These calculated values have been blurred a little, so none is exact.

Turning to the junction between AlxGa1−xSb (x = 0.125) and In0.1875Al0.8125As0.3125Sb0.6875 grown on InAs(001), the approximate HSE06+SOC electron barrier from the first layer into the second amounts to 0.19 eV.
Here the electron barrier from the first layer into the second for the junction between GaAs and Al0.375Ga0.625P0.6875Sb0.3125 grown on GaAs(001) is given by approximate HSE06+SOC as 0.3 eV.
Based on approximate dielectric-dependent hybrid+SOC, the electron barrier from the first layer into the second for the junction between CaHfO3 and LaGaxIn1−xO3 (x = 0.5) grown on K0.5Ag0.5TaO3(001) (remark: this method failed a lab check: barrier for electrons) is estimated at about -1.04 eV.
In this work, the electron barrier from the first layer into the second for the junction between In0.5625Al0.4375As0.25P0.75 and In0.125Al0.875As0.875P0.125 grown on InP(001) at the approximate HSE06+SOC level is about -0.24 eV.
The predicted electron barrier from the first layer into the second for the junction between Zn0.8125Cd0.1875S0.75Se0.25 and ZnxMg1−xSe (x = 0.6875) grown on GaAs(001), using approximate HSE06+SOC, is 0.25 eV.
Next is the junction between Hg0.0625Zn0.75Cd0.1875S0.75Te0.25 and Ge grown on GaAs(110) (remark: this method failed a lab check: barrier for electrons), where approximate HSE06+SOC puts the electron barrier from the first layer into the second at about 0.05 eV.
The table lists the approximate HSE06+SOC electron barrier from the first layer into the second for the junction between In0.875Ga0.125As0.5625P0.4375 and InP grown on InP(001) as 0.3 eV.
Next is the junction between InSb and InxGa1−xSb (x = 0.8125) grown on In0.8125Ga0.1875Sb(001), where approximate HSE06+SOC puts the electron barrier from the first layer into the second at 0.0 eV.
We consider the junction between PbZrO3 and Ba0.5Ca0.5Hf0.75Ti0.25O3 grown on Sr0.5Pb0.5Hf0.75Ti0.25O3(001) (remark: this method failed a lab check: barrier for electrons), for which the approximate dielectric-dependent hybrid+SOC electron barrier from the first layer into the second is about -0.16 eV.
Question: For the junction between AlxGa1−xN (x = 0.625) and GaN grown on GaN(10−10), what is the electron barrier from the first layer into the second in approximate HSE06+SOC? Answer: -0.50 eV.
At the approximate dielectric-dependent hybrid+SOC level, the electron barrier from the first layer into the second for BiScO3/Sr0.5Pb0.5Hf0.5Ti0.5O3 on Sr0.5Pb0.5Hf0.5Ti0.5O3(001) (remark: this method failed a lab check: barrier for electrons) is 0.18 eV.
For reference, the approximate HSE06+SOC electron barrier from the first layer into the second for the junction between InxAl1−xP (x = 0.5625) and AlAs grown on GaAs(001) is about -0.19 eV.
For the junction between InxGa1−xAs (x = 0.4375) and InxAl1−xAs (x = 0.625) grown on InP(001), the electron barrier from the first layer into the second at the approximate HSE06+SOC level of theory is 0.64 eV.
At the approximate dielectric-dependent hybrid+SOC level, the electron barrier from the first layer into the second for the junction between LaScO3 and KNbO3 grown on NdScO3(001) (remark: this method failed a lab check: barrier for electrons) is -3.0 eV.
Checked the approximate HSE06+SOC electron barrier from the first layer into the second for the junction between Zn0.1875Cd0.1875Mg0.625S and MgS grown on GaAs(001) and got about 0.34 eV.
